Machine-learning estimates, not calculations

α-quartz SiO2, Se_O-V_O pair by ML-predicted HSE06 -> pair binding energy (Se_O(0) + v_O(-1) + e⁻ → Se_O–v_O(-2)) 1.07 eV